Machine-learning estimates, not calculations

surrogate r2SCAN+rVV10 run on Ir2Si(001) (Pnma)/YCuO2(10-10) (P6_3/mmc) interface (remark: this method failed a lab check: work of separation) finished: work of separation W_sep = 1.53 J/m^2
surrogate r2SCAN+rVV10 run on Sc(0001) on a TiSi2(111) (C54 structure) substrate (remark: this method has passed no lab check, and failed one on pairs that react) finished: work of separation W_sep = 3.33 J/m^2
surrogate r2SCAN+rVV10 run on ScAl3(110) (Pm-3m)/PtSn2(111) (Fm-3m) interface finished: work of separation W_sep = 1.93 J/m^2
surrogate r2SCAN+rVV10 run on Fm-3m Fe3Si(111) on R-3m Bi2Se3(0001) (remark: this method failed a lab check: work of separation) finished: work of separation W_sep = 1.99 J/m^2
surrogate r2SCAN+rVV10 run on P6/mmm CoSn(0001) on P63/mmc BaAgP(11-20) (remark: this method failed a lab check: work of separation) finished: work of separation W_sep = 2.22 J/m^2
surrogate r2SCAN+rVV10 run on Cu3Ge(001) (Pmmn)/LaOF(001) (P4/nmm) interface (remark: this method failed a lab check: work of separation) finished: work of separation W_sep = 0.74 J/m^2
surrogate r2SCAN+rVV10 run on Cmcm La3TaO7(100) on Cmce Bi2TeO6(010) finished: work of separation W_sep = 1.15 J/m^2
surrogate r2SCAN+rVV10 run on Cu3Au(111) on a WSi2(110) (molybdenum disilicide structure) substrate (remark: this method has passed no lab check, and failed one on pairs that react) finished: work of separation W_sep = 3.16 J/m^2
surrogate r2SCAN+rVV10 run on SrSnO3(010) (Pnma)/K2PtS2(001) (Immm) interface finished: work of separation W_sep = 0.6 J/m^2
surrogate r2SCAN+rVV10 run on P-31c Ti6O(0001) on P-3m1 Pr2O3(0001) (remark: this method failed a lab check: work of separation) finished: work of separation W_sep = 2.29 J/m^2
surrogate r2SCAN+rVV10 run on Sn(110) (I4_1/amd)/Sc3InN(111) (Pm-3m) interface finished: work of separation W_sep = 2.27 J/m^2
surrogate r2SCAN+rVV10 run on CrB(010) (Cmcm)/CdS(100) (F-43m) interface (remark: this method failed a lab check: work of separation) finished: work of separation W_sep = 2.35 J/m^2
surrogate r2SCAN+rVV10 run on CuTe(001) (Pmmn)/ZrPtGe(001) (Pnma) interface finished: work of separation W_sep = 1.45 J/m^2
surrogate r2SCAN+rVV10 run on Zr(0001) on a ZrC(110) (rock salt structure) substrate (remark: this method has passed no lab check, and failed one on pairs that react) finished: work of separation W_sep = 4.54 J/m^2
surrogate r2SCAN+rVV10 run on CuAu(101) on a ZnWO4(010) (wolframite structure) substrate (remark: this method failed a lab check: a work of adhesion's change between two substrates) finished: work of separation W_sep = 0.76 J/m^2
surrogate r2SCAN+rVV10 run on WN(10-10) (P-6m2)/Ti3AlC(111) (Pm-3m) interface finished: work of separation W_sep = 4.11 J/m^2